Machine-learning estimates, not calculations

Task: estimate the surrogate r²SCAN+rVV10 result for tetragonal ZrO₂(100) with an InF₃(0001) overlayer.
Answer: interfacial work of separation 1.33 J/m²

Task: estimate the surrogate r²SCAN+rVV10 result for LaBO₃(011) with a Sn(101) overlayer (remark: this method failed a lab check: work of separation).
Answer: interfacial work of separation 0.47 J/m²

Task: estimate the surrogate r²SCAN+rVV10 result for Pbcm TlF(100) on F-43m BeS(110).
Answer: interfacial work of separation 0.24 J/m²

Task: estimate the surrogate r²SCAN+rVV10 result for Al₃Sc(111) in contact with B-ended aluminium diboride-structured MgB₂(10−14) (remark: this method has passed no lab check, and failed one on pairs that react).
Answer: interfacial work of separation 1.94 J/m²

Task: estimate the surrogate r²SCAN+rVV10 result for SrF₂(110) with a Ru₂B₃(10-10) overlayer (remark: this method failed a lab check: work of separation).
Answer: interfacial work of separation 1.04 J/m²

Task: estimate the surrogate r²SCAN+rVV10 result for PrB₆(111) with a hexagonal La(0001) overlayer.
Answer: interfacial work of separation 2.19 J/m²

Q: What does surrogate r²SCAN+rVV10 give for I41/amd Sn(100) on P6/mmm ThIr5(11-21)?
A: The interfacial work of separation is 3.12 J/m².

Q: What does surrogate r²SCAN+rVV10 give for Si(110) with an Al(110) overlayer (remark: this method failed a lab check: work of separation)?
A: The interfacial work of separation is 1.99 J/m².

Task: estimate the surrogate r²SCAN+rVV10 result for CuBS₂(110) with a NdRhO₃(001) overlayer.
Answer: interfacial work of separation 0.92 J/m²

Q: What does surrogate r²SCAN+rVV10 give for Fm-3m Ir(100) on I4/mmm Pa(110)?
A: The interfacial work of separation is 6.55 J/m².

Task: estimate the surrogate r²SCAN+rVV10 result for MgV₂O₆(001) with a LiZnN(110) overlayer.
Answer: interfacial work of separation 1.51 J/m²

Q: What does surrogate r²SCAN+rVV10 give for Ta(111) with a W₂C(010) overlayer?
A: The interfacial work of separation is 6.01 J/m².

Q: What does surrogate r²SCAN+rVV10 give for P63/mmc Tc(10-10) on P4/mmm NbIr(110)?
A: The interfacial work of separation is 5.2 J/m².

Task: estimate the surrogate r²SCAN+rVV10 result for Nb₂GaC(0001) with a tetragonal YSi₂(001) overlayer.
Answer: interfacial work of separation 4.3 J/m²

Q: What does surrogate r²SCAN+rVV10 give for P42/mnm IrO2(110) on P63/mmc Mo2GaC(10-10)?
A: The interfacial work of separation is 2.43 J/m².

Task: estimate the surrogate r²SCAN+rVV10 result for TaRu(101) with a Hf(10-10) overlayer.
Answer: interfacial work of separation 4.37 J/m²

Q: What does surrogate r²SCAN+rVV10 give for Hf₂S(10-12) with a V₂C(111) overlayer?
A: The interfacial work of separation is 3.98 J/m².

Task: estimate the surrogate r²SCAN+rVV10 result for ScB₁₂(110) with a ZrB₂(10-11) overlayer.
Answer: interfacial work of separation 3.99 J/m²

Q: What does surrogate r²SCAN+rVV10 give for I4/mmm MoSi2(101) on Pm-3m YPt3(110)?
A: The interfacial work of separation is 4.52 J/m².

Q: What does surrogate r²SCAN+rVV10 give for Be(0001) in contact with wolframite-structured ZnWO₄(010) (remark: this method failed a lab check: a work of adhesion's change between two substrates)?
A: The interfacial work of separation is 1.1 J/m².

Task: estimate the surrogate r²SCAN+rVV10 result for I41/amd Sn(100) on P42/mnm GeO2(110) (remark: this method failed a lab check: work of separation).
Answer: interfacial work of separation 0.9 J/m²

Task: estimate the surrogate r²SCAN+rVV10 result for Ag(001) on KTaO3(110) (cubic perovskite structure) (remark: this method failed a lab check: a work of adhesion's change between two substrates).
Answer: interfacial work of separation 0.7 J/m²

Task: estimate the surrogate r²SCAN+rVV10 result for Na₂S(111) with a Sc₃InN(111) overlayer (remark: this method failed a lab check: work of separation).
Answer: interfacial work of separation 0.83 J/m²

Q: What does surrogate r²SCAN+rVV10 give for R-3m Ba2NF(01-12) on Cmcm InVO4(010)?
A: The interfacial work of separation is 0.99 J/m².

Q: What does surrogate r²SCAN+rVV10 give for Pm-3m LaSn3(110) on P-6m2 ZrTe(11-20)?
A: The interfacial work of separation is 1.62 J/m².

Task: estimate the surrogate r²SCAN+rVV10 result for SrTe(100) with a bcc W(110) overlayer (remark: this method failed a lab check: work of separation).
Answer: interfacial work of separation 1.2 J/m²

Task: estimate the surrogate r²SCAN+rVV10 result for Dy(0001) with a K(111) overlayer.
Answer: interfacial work of separation 0.64 J/m²

Q: What does surrogate r²SCAN+rVV10 give for P6/mmm MgB2(10-11) on P42/ncm AuI(001) (remark: this method failed a lab check: work of separation)?
A: The interfacial work of separation is 0.44 J/m².

Q: What does surrogate r²SCAN+rVV10 give for TaSe₃(001) with a Mo₃Si(100) overlayer?
A: The interfacial work of separation is 2.28 J/m².

Q: What does surrogate r²SCAN+rVV10 give for Fm-3m Cu(100) on Pm-3m PdCu3(100)?
A: The interfacial work of separation is 4.16 J/m².

Q: What does surrogate r²SCAN+rVV10 give for tetragonal HfO₂(100) with a tetragonal MoO₂(001) overlayer (remark: this method failed a lab check: work of separation)?
A: The interfacial work of separation is 1.66 J/m².

Q: What does surrogate r²SCAN+rVV10 give for MoB₂(10-14) with a Gd₂BiO₂(001) overlayer?
A: The interfacial work of separation is 2.62 J/m².